{"formula": "LaSeF(101̄0)/SrF₂(110) heterostructure", "xc": "ML-r²SCAN+rVV10 with HSE06 band edges", "valence band lineup (LaSeF measured from SrF₂) [eV]": 4.19}
{"formula": "Si(100)/AgAlS₂(110) heterostructure", "xc": "ML-r²SCAN+rVV10 with HSE06 band edges", "valence band lineup (Si measured from AgAlS₂) [eV]": 1.64}
{"formula": "rhombohedral MoS₂(0001)/KO(111) heterostructure", "xc": "ML-r²SCAN+rVV10 with HSE06 band edges", "valence band lineup (MoS₂ measured from KO) [eV]": -0.13}
{"formula": "ZrS₂(0001)/BaSnO₃(100) heterostructure", "xc": "ML-r²SCAN+rVV10 with HSE06 band edges", "valence band lineup (ZrS₂ measured from BaSnO₃) [eV]": -0.21}
{"formula": "BAs(111)B/ZnPtF₆(011̄2) heterostructure", "xc": "ML-r²SCAN+rVV10 with HSE06 band edges", "valence band lineup (BAs measured from ZnPtF₆) [eV]": 2.84}
{"formula": "K₂PtS₂(011)/TiO₂(101) (P4₂/mnm) heterostructure", "xc": "ML-r²SCAN+rVV10 with HSE06 band edges", "valence band lineup (K₂PtS₂ measured from TiO₂) [eV]": 2.27}
{"formula": "P63/m AcCl3(10-11) on R-3m NaLuS2(10-14)", "xc": "ML-r²SCAN+rVV10 with HSE06 band edges", "valence band lineup (AcCl₃ measured from NaLuS₂) [eV]": -2.14}
{"formula": "MgSc₂S₄(100)/Cu₂MgSiSe₄(110) heterostructure", "xc": "ML-r²SCAN+rVV10 with HSE06 band edges", "valence band lineup (MgSc₂S₄ measured from Cu₂MgSiSe₄) [eV]": -1.44}
{"formula": "Pna21 MgSiN2(100) on P42/mnm SnO2(110), fit 2", "xc": "ML-r²SCAN+rVV10 with HSE06 band edges", "valence band lineup (MgSiN₂ measured from SnO₂) [eV]": 1.50}
{"formula": "P₂O₅(100)/hexagonal MoTe₂(0001) heterostructure, fit 2", "xc": "ML-r²SCAN+rVV10 with HSE06 band edges", "valence band lineup (P₂O₅ measured from MoTe₂) [eV]": -5.98}
{"formula": "Rb₂HgO₂(001)/tetragonal ZrO₂(100) heterostructure", "xc": "ML-r²SCAN+rVV10 with HSE06 band edges", "valence band lineup (Rb₂HgO₂ measured from ZrO₂) [eV]": 0.63}
{"formula": "K₂PtS₂(001)/CoAsS(100) heterostructure, fit 2", "xc": "ML-r²SCAN+rVV10 with HSE06 band edges", "valence band lineup (K₂PtS₂ measured from CoAsS) [eV]": 0.68}
{"formula": "Cmcm InI(001) on C2221 Y3TaO7(100)", "xc": "ML-r²SCAN+rVV10 with HSE06 band edges", "valence band lineup (InI measured from Y₃TaO₇) [eV]": 2.77}
{"formula": "Ba₃P₂O₈(0001)/cubic HfO₂(110) heterostructure", "xc": "ML-r²SCAN+rVV10 with HSE06 band edges", "valence band lineup (Ba₃P₂O₈ measured from HfO₂) [eV]": -1.10}
{"formula": "SnF₄(001)/BaTe(100) heterostructure", "xc": "ML-r²SCAN+rVV10 with HSE06 band edges", "valence band lineup (SnF₄ measured from BaTe) [eV]": -5.47}
{"formula": "Bi₂OS₂(001)/B(011̄2) heterostructure", "xc": "ML-r²SCAN+rVV10 with HSE06 band edges", "valence band lineup (Bi₂OS₂ measured from B) [eV]": -0.90}
{"formula": "SrN₆(113)/SrCaSn(100) heterostructure", "xc": "ML-r²SCAN+rVV10 with HSE06 band edges", "valence band lineup (SrN₆ measured from SrCaSn) [eV]": -4.09}
{"formula": "KAuO₂(010)/RbHoSe₂(0001) heterostructure", "xc": "ML-r²SCAN+rVV10 with HSE06 band edges", "remark": "4f levels left out", "valence band lineup (KAuO₂ measured from RbHoSe₂) [eV]": -1.02}
{"formula": "C2/m NiPS3(001) on I-42d CuBSe2(101)", "xc": "ML-r²SCAN+rVV10 with HSE06 band edges", "valence band lineup (NiPS₃ measured from CuBSe₂) [eV]": -1.65}
{"formula": "Bi₂Te₂Se(0001)/GaAs(110) heterostructure", "xc": "ML-r²SCAN+rVV10 with HSE06 band edges", "valence band lineup (Bi₂Te₂Se measured from GaAs) [eV]": -0.36}
{"formula": "AuI(001)/cubic ZrO₂(111) heterostructure, fit 3", "xc": "ML-r²SCAN+rVV10 with HSE06 band edges", "valence band lineup (AuI measured from ZrO₂) [eV]": 2.70}
{"formula": "CdAs₂O₆(101̄1)/trigonal Si₃N₄(101̄0) heterostructure", "xc": "ML-r²SCAN+rVV10 with HSE06 band edges", "valence band lineup (CdAs₂O₆ measured from Si₃N₄) [eV]": -1.96}
{"formula": "cubic CuI(110)/Pd₃P₂S₈(0001) heterostructure", "xc": "ML-r²SCAN+rVV10 with HSE06 band edges", "valence band lineup (CuI measured from Pd₃P₂S₈) [eV]": 1.66}
{"formula": "P-3m1 Sm2O2S(01-11) on P63/mmc BN(0001)", "xc": "ML-r²SCAN+rVV10 with HSE06 band edges", "remark": "4f levels left out", "valence band lineup (Sm₂O₂S measured from BN) [eV]": 0.82}